Neural-network predictions for materials that may not exist (not first-principles results).

ML-HSE06 + spin-orbit coupling run on In0.75Ga0.25As/In0.25Al0.5Ga0.25As0.875P0.125 on GaSb(110) (remark: this method failed a lab check) finished: electron barrier from the first layer into the second = 0.49 eV
ML-HSE06 + spin-orbit coupling run on Hg0.1875Zn0.8125S0.9375Se0.0625/Zn0.75Cd0.1875Mg0.0625Se on Zn0.75Cd0.25Se(001) (remark: this method failed a lab check) finished: electron barrier from the first layer into the second = 0.17 eV
ML-HSE06 + spin-orbit coupling run on InGaAs (In fraction 0.625)/In₀.₃₇₅Al₀.₆₂₅As₀.₆₈₇₅P₀.₃₁₂₅ heterostructure grown on InP(001) (remark: this method failed a lab check) finished: electron barrier from the first layer into the second = 0.87 eV
ML-HSE06 + spin-orbit coupling run on Zn₀.₁₈₇₅Mg₀.₈₁₂₅S₀.₁₈₇₅Se₀.₈₁₂₅/MgSTe (Te fraction 0.5625) heterostructure grown on InP(001) (remark: this method failed a lab check) finished: electron barrier from the first layer into the second = 0.42 eV
ML-HSE06 + spin-orbit coupling run on GaAsP (P fraction 0.875)/Al₀.₉₃₇₅Ga₀.₀₆₂₅As₀.₀₆₂₅P₀.₉₃₇₅ heterostructure grown on In₀.₂₅Al₀.₇₅P(001) (remark: this method failed a lab check) finished: electron barrier from the first layer into the second = -0.44 eV
ML-HSE06 + spin-orbit coupling run on Hg0.375Cd0.125Mg0.5Te/Cd0.5Mg0.5Te on CdTe(001) (remark: this method failed a lab check) finished: electron barrier from the first layer into the second = 0.54 eV
ML-HSE06 + spin-orbit coupling run on In₀.₈₁₂₅Al₀.₁₈₇₅P₀.₄₃₇₅Sb₀.₅₆₂₅/AlGaSb (Al fraction 0.3125) heterostructure grown on GaSb(001) (remark: this method failed a lab check) finished: electron barrier from the first layer into the second = 0.46 eV
ML-HSE06 + spin-orbit coupling run on InAlP (In fraction 0.875)/AlAs heterostructure grown on InP(001) (remark: this method failed a lab check) finished: electron barrier from the first layer into the second = 0.17 eV